Surrogate-model predictions

{"formula": "SnO2(100)/SrCaGe(001) interface", "xc": "ML-predicted r2SCAN+rVV10", "work of separation W_sep [J m⁻²]": 2.01}
{"formula": "Cmcm MgTi2O5(110) on I4/mmm Ca4As2O(001)", "xc": "ML-predicted r2SCAN+rVV10", "work of separation W_sep [J m⁻²]": 0.93}
{"formula": "Ce(111) on NiSi(011) (MnP structure)", "xc": "ML-predicted r2SCAN+rVV10", "remark": "this method has passed no lab check, and failed one on pairs that react", "work of separation W_sep [J m⁻²]": 3.34}
{"formula": "P4/mmm NbIr(101) on Pnma SrRuO3(010)", "xc": "ML-predicted r2SCAN+rVV10", "work of separation W_sep [J m⁻²]": 4.01}
{"formula": "MoSe2(0001)/Mg2PN3(100) interface", "xc": "ML-predicted r2SCAN+rVV10", "work of separation W_sep [J m⁻²]": 0.45}
{"formula": "LiO(11-20)/NaCl(110) interface", "xc": "ML-predicted r2SCAN+rVV10", "work of separation W_sep [J m⁻²]": 0.96}
{"formula": "PrPt2(110)/Mg2Si(110) interface", "xc": "ML-predicted r2SCAN+rVV10", "remark": "this method failed a lab check: work of separation", "work of separation W_sep [J m⁻²]": 2.48}
{"formula": "YCu5(10-10)/NiGe(011) interface", "xc": "ML-predicted r2SCAN+rVV10", "work of separation W_sep [J m⁻²]": 2.65}
{"formula": "Sr(111) on rock salt-structured LiF(001)", "xc": "ML-predicted r2SCAN+rVV10", "remark": "this method failed a lab check: a work of adhesion's change between two substrates", "work of separation W_sep [J m⁻²]": 0.24}
{"formula": "TmAu(110)/Sc4C3(110) interface", "xc": "ML-predicted r2SCAN+rVV10", "remark": "this method failed a lab check: work of separation", "work of separation W_sep [J m⁻²]": 2.23}
{"formula": "PtSi(101)/YB4(100) interface", "xc": "ML-predicted r2SCAN+rVV10", "work of separation W_sep [J m⁻²]": 2.97}
{"formula": "TiSi2(010) (Cmcm)/NaBr(110) interface", "xc": "ML-predicted r2SCAN+rVV10", "remark": "this method failed a lab check: work of separation", "work of separation W_sep [J m⁻²]": 0.71}